According to ML-r²SCAN+rVV10 shifted to the HSE06 gap, triclinic SrTeSe2 in P1 has a birefringence at 589 nm of 1.5.
According to ML-r²SCAN+U+rVV10 shifted to the HSE06 gap, monoclinic TeSi2Br6 in C2/c has a birefringence at 589 nm of 0.12.